Properties predicted by machine learning for real and hypothetical materials.

We ran ML-r²SCAN on Tb4Zr2O7S3 in I41/amd, no. 141 and found that its mh is 1.04 m_e.

When Ti3B27O9N25 in P1, no. 1 is calculated with ML-r²SCAN, the mh is 1.81 m_e.

When Sc8SiAs4S3 in R-3m, no. 166 is calculated with ML-r²SCAN, the bare plasma frequency ωpl is 4.08 eV.

When HoV2C3 (holmium vanadium carbide) in P-3m1, no. 164 is calculated with ML-r²SCAN, the bulk resistivity at room temperature is 91 uOhm cm.

When the (112) facet of La4GaCoNiGe5 in P-4m2, no. 115 is calculated with ML-r²SCAN, the work function is 3.47 eV.

When an interstitial boron atom (B_i) in SrNdAlGeO6 in P42/m, no. 84 is calculated with an ML model of the study of a defect (r2SCAN, against HSE06's band edges) (remark: further charges may be stable), the defect formation enthalpy at mid-gap EF under the growth conditions most favourable to the defect is 4.49 eV.

We ran ML-r2SCAN+rVV10 with HSE06 band edges on Cmc21 Ag2GeS3(100) on P63mc ZnO(11-20) and found that its valence band offset (film relative to the substrate) is 0.89 eV.

When the (0001) facet of KSc3O5 (potassium scandium oxide) in P-6m2, no. 187 is calculated with ML-r²SCAN, the ionization energy is 1.91 eV.

When a dilute Cr solute in Bi in R-3m is calculated with ML-r2SCAN+rVV10, the enthalpy of solution from the pure element is 1.63 eV.

We ran ML-r2SCAN with HSE06 band edges on a missing nitrogen atom (V_N) in Mg2TiSbN4 in Pmn21, no. 31 (remark: further charges may be stable) and found that its (+1/0) thermodynamic transition level above the valence band edge is 1.47 eV.

We ran ML-r2SCAN+rVV10 on CdAu3I3 (cadmium gold iodide) in C2/m, no. 12 and found that its bulk elastic modulus is 19.1 GPa.

We ran ML-HSE on NaMn2SbSO7 in P-1, no. 2 and found that its electronic part of the relative permittivity (εel) is 3.08.

When Bi12HfO20 (bismuth hafnium oxide) in I23, no. 197 is calculated with ML-r2SCANh, the static relative permittivity is 47.0.

We ran ML-r2SCAN+rVV10 on MgSe2O7 in P-1, no. 2 and found that its conduction-band effective mass is 0.69 m_e.

We ran ML-r²SCAN on K2SrSc6Cl18 in R-3 (remark: without LO-TO splitting) and found that its ω_max(Γ) is 330 1/cm.

We ran ML-GGA-PBEsol on the (100) facet of SrLa3Co2S4 (strontium lanthanum cobalt sulfide) in Amm2, no. 38 and found that its surface energy is 0.73 J/m².